1. monolayer PtTe₂ on an IrO₂ (110) electrode: ML-r2SCAN+rVV10 with HSE06 band edges (remark: this method failed a lab check) electron injection barrier 0.8 eV
2. monolayer SnSe on Al(110): ML-r2SCAN+rVV10 with HSE06 band edges (remark: this method failed a lab check) electron injection barrier 0.6 eV
3. monolayer PtSe2 on Cr(110): ML-r2SCAN+rVV10 with HSE06 band edges (remark: this method failed a lab check) electron injection barrier 1.2 eV
4. monolayer PtTe2 on HfTe2: ML-r2SCAN+rVV10 with HSE06 band edges (remark: this method failed a lab check) electron injection barrier 0.8 eV
5. monolayer BiOI on a Sb (011̄2) electrode: ML-r2SCAN+rVV10 with HSE06 band edges (remark: this method failed a lab check) electron injection barrier -0.3 eV
6. monolayer BiOBr on Ru(11-20): ML-r2SCAN+rVV10 with HSE06 band edges (remark: this method failed a lab check) electron injection barrier -0.5 eV
7. monolayer InSe on CoSi2(110): ML-r2SCAN+rVV10 with HSE06 band edges (remark: this method failed a lab check) electron injection barrier 0.5 eV
8. monolayer ZrSe₃ on an Ag (110) electrode: ML-r2SCAN+rVV10 with HSE06 band edges (remark: this method failed a lab check) electron injection barrier 0.3 eV
9. monolayer α-In2Se3 (tetrahedral In down) on Al(111): ML-r2SCAN+rVV10 with HSE06 band edges (remark: this method failed a lab check) electron injection barrier 0.2 eV
10. monolayer MoTe₂ on a TaSe₂ electrode: ML-r2SCAN+rVV10 with HSE06 band edges (remark: this method failed a lab check) electron injection barrier 1.4 eV
11. monolayer GaS on Pt(110): ML-r2SCAN+rVV10 with HSE06 band edges (remark: this method failed a lab check) electron injection barrier 1.0 eV
12. monolayer Bi₂Se₃ on a Mo (110) electrode: ML-r2SCAN+rVV10 with HSE06 band edges (remark: this method failed a lab check) electron injection barrier -0.5 eV
13. monolayer GeS on a Ni (111) electrode: ML-r2SCAN+rVV10 with HSE06 band edges (remark: this method failed a lab check) electron injection barrier 0.9 eV
14. monolayer BiOBr on a Ni (111) electrode: ML-r2SCAN+rVV10 with HSE06 band edges (remark: this method failed a lab check) electron injection barrier -0.5 eV
15. monolayer SnO on a Zn (0001) electrode: ML-r2SCAN+rVV10 with HSE06 band edges (remark: this method failed a lab check) electron injection barrier 1.6 eV
16. monolayer ZrSe2 on ZrSiTe: ML-r2SCAN+rVV10 with HSE06 band edges (remark: this method failed a lab check) electron injection barrier 0.3 eV